Machine-learning estimates, not calculations

ML-HSE06 hybrid DFT run on zinc-blende ZnSe (F-43m), Sn on Zn's site next to a vacancy of Zn (remark: shallow levels aren't counted) finished: trap level Et − Ev (+/0) = 0.12 eV
surrogate HSE06 hybrid DFT run on cubic GaP, Mnᵢ-As_{P} associate finished: binding energy Eb (positive means attraction) for As_{P} (q = 0) + Mnᵢ (q = 0) → (As_{P}–Mnᵢ) (q = 0) = 0.14 eV
ML-HSE06 hybrid DFT run on sapphire (Al₂O₃), Te_{O}-Ga_{Al} associate (remark: shallow levels aren't counted) finished: trap depth Ec − Et (4+/3+) = 7.52 eV
estimated HSE06 hybrid DFT run on rhombohedral AlLaO₃ (No. 167), Cd_{La}-Be_{Al} associate (remark: shallow levels aren't counted) finished: trap level Et − Ev (2+/+) = 0.19 eV
surrogate HSE06 hybrid DFT run on diamond-cubic Ge (No. 227), Fᵢ-Au_{Ge} associate (remark: shallow levels aren't counted) finished: trap level Et − Ev (−/2−) = 0.48 eV
ML-estimated HSE06 hybrid DFT run on N₂OSi₂ (No. 36), N_{O}-Ge_{Si} associate finished: binding energy Eb (positive means attraction) for Ge_{Si} (q = 0) + N_{O} (q = +1) + h⁺ → (Ge_{Si}–N_{O}) (q = +2) = 0.19 eV
surrogate HSE06 hybrid DFT run on 4H-SiC (P63mc), Ga on C's site next to interstitial C (remark: shallow levels aren't counted) finished: trap level Et − Ev (2+/+) = 0.86 eV
ML-predicted HSE06 hybrid DFT run on alpha-quartz GeO₂, V_{O}-Cu_{Ge} associate (remark: shallow levels aren't counted) finished: trap depth Ec − Et (0/−) = 2.82 eV
estimated HSE06 hybrid DFT run on wurtzite GaN (P63mc), C on N's site next to Y on Ga's site finished: binding energy Eb (positive means attraction) for C_{N} (q = +3) + Y_{Ga} (q = 0) + 2 h⁺ → (C_{N}–Y_{Ga}) (q = +5) = 0.85 eV
ML-estimated HSE06 hybrid DFT run on cubic Sc2O3 (Ia-3), Ge on Sc's site next to W on Sc's site (remark: shallow levels aren't counted) finished: trap level Et − Ev (3+/2+) = 2.92 eV
estimated HSE06 hybrid DFT run on HfO₄Zr (No. 7), Nᵢ-Y_{Zr} associate, atomically ordered alloy finished: binding energy Eb (positive means attraction) for Y_{Zr} (q = -1) + Nᵢ (q = +2) → (Y_{Zr}–Nᵢ) (q = +1) = 0.55 eV
surrogate HSE06 hybrid DFT run on Cu2O (Pn-3m), Ge migration by the interstitial mechanism, cuprite, charge +4 finished: migration barrier = 1.13 eV